Machine-learning estimates, not calculations

* monoclinic HfO2 (P21/c), Zr on Hf's site next to interstitial K: ML-predicted HSE (remark: shallow levels aren't counted) transition level above valence band (+1/0) 5.25 eV